triclinic C14H8N2O8 (P-1) / ML-r2SCAN + spin-orbit coupling / CB spin splitting: 0.0 meV
monoclinic Li4SbN3 (Cc) / ML-r2SCAN + spin-orbit coupling / CB spin splitting: 0.0 meV
monoclinic Si9H6F3NORh (P21) / ML-r2SCAN + spin-orbit coupling / CB spin splitting: 0.1 meV
Ti3O3N2 (Cmc21) / ML-r2SCAN + spin-orbit coupling / CB spin splitting: 0.1 meV
monoclinic NaZrNbFeO6 (P21/m) / ML-r2SCAN + spin-orbit coupling / CB spin splitting: 0.0 meV
monoclinic ordered Cs0.5Rb0.5GaCl4 (P21) / ML-r2SCAN + spin-orbit coupling / CB spin splitting: 0.0 meV
monoclinic C13H9F5O5Zn (C2/c) / ML-r2SCAN + spin-orbit coupling / CB spin splitting: 0.0 meV
monoclinic CsRbSbTe2As (C2/m) / ML-r2SCAN + spin-orbit coupling / CB spin splitting: 0.0 meV
orthorhombic GaY7O12 (I212121) / ML-r2SCAN + spin-orbit coupling / CB spin splitting: 0.0 meV
monoclinic GeTa2O7 (Cm) / ML-r2SCAN + spin-orbit coupling / CB spin splitting: 13.5 meV
monoclinic Sn3(VO4)2 (P21/c) / ML-r2SCAN + spin-orbit coupling / CB spin splitting: 0.0 meV
Ca3Si2P4 (P21/c) / ML-r2SCAN + spin-orbit coupling / CB spin splitting: 0.0 meV